Estimated by a model fitted to DFT

With ML-estimated r²SCAN+rVV10, we obtain for Fm-3m potassium oxide (110) on C2/m SrBi2O4(100) a work of separation (WoS) of 0.39 J m⁻².
With ML-estimated r²SCAN+rVV10, we obtain for R-3m PtCoO2(0001) on Fd-3m TiW(111) [bcc (111)] a work of separation (WoS) of 6.81 J m⁻².
Calculations on Cmcm HfGe2(010) on I4/mmm NbPd3(101) with ML-estimated r²SCAN+rVV10 yield a work of separation (WoS) of 3.56 J m⁻².
Calculations on Cu(111) on HfSi2(111) (C49 structure) with ML-estimated r²SCAN+rVV10 (remark: this method has passed no lab check, and failed one on pairs that react) yield an interfacial cleavage energy of 3.01 J m⁻².